Predictions of a model fitted to DFT for materials that may not exist:

[ML-DFT (r2SCAN)] BiIn3S6 in R-3, rhombohedral: effective mass of electrons = 0.4 m0